# A fitted model's guesses for possibly hypothetical materials

| formula | theory | remark | Young's modulus [GPa] |
|---|---|---|---|
| non-crystalline Zr15.9Ta9.7Nb3.4Ti2.2O68.8 | ML-r2SCAN+rVV10 | a learned potential made the glass | 114 |
| non-crystalline Al19.6Si19.6O45.7N15.2 | ML-r2SCAN+rVV10 | a learned potential made the glass | 143 |